A machine-learned model estimated all of the following values to approximate the stated functional; they are not calculations or measurements. Some random noise has been added.

[surrogate DFT (r2SCAN)] The dopant segregation energy (best interface site relative to the semiconductor interior, negative if the interface is preferred) for substitutional Bi at the plane of contact between Hf5Ge3 and SiGe(110) (remark: an idealized interface) is -1.1 eV.
The surrogate DFT (r2SCAN) data give the segregation energy per dopant atom for an extra Cr atom between lattice sites at the interface of PtSn2 on Si(001) (remark: an idealized interface) as -1.7 eV.
Surrogate DFT (r2SCAN) segregation energy (final minus initial energy as the dopant leaves the semiconductor interior for the best interface site) for interstitial Ag located at the Si(111)/Hf3Si2 boundary (remark: an idealized interface): about -2.1 eV.
With surrogate DFT (r2SCAN), the interfacial segregation energy (energy at the preferred interface site, taking the semiconductor interior as zero) for an interstitial Au atom at the boundary between Si(001) and a film of a-Zn0.7Zr0.3O1.3 (remark: an idealized interface; a learned potential made the glass) is about -2.2 eV.
Surrogate DFT (r2SCAN) | C at a site normally held by Si located at the Si(111)/Pd5In3 boundary (remark: an idealized interface) | bulk-to-interface transfer energy (dopant energy at the best interface site minus that in the semiconductor) | -0.7 eV
In surrogate DFT (r2SCAN), the segregation energy (minimum dopant energy over interface sites minus its energy within the semiconductor) associated with the Na interstitial sitting between the RhBi film and the Si(001) surface (remark: an idealized interface) is about -2.6 eV.
Here the segregation energy per dopant atom for As on a host lattice site located at the SiGe(001)/Mo boundary (remark: an idealized interface) is given by surrogate DFT (r2SCAN) as about -1.33 eV.
Turning to PtGe2 on Si(001) with interstitial Hf at the interface (remark: an idealized interface), the surrogate DFT (r2SCAN) segregation energy amounts to about -2.56 eV.
The entry for the N interstitial at an interface site in the LaGe (relaxed from COD 7222537)/Ge(001) stack (remark: an idealized interface) records the surrogate DFT (r2SCAN) energy of segregation (dopant at the optimal interface site minus dopant in the semiconductor) as -3.4 eV.
As for an interstitial H atom at the interface of Ni3Si on Ge(110) (remark: an idealized interface), the segregation energy with surrogate DFT (r2SCAN) comes out at -1.40 eV.
The surrogate DFT (r2SCAN) value of the solute segregation energy (energy with the dopant at its preferred interface site less that with it in the semiconductor) for the Ni2Ge/Si(110) heterointerface hosting the Nb interstitial (remark: an idealized interface) is about -2.5 eV.
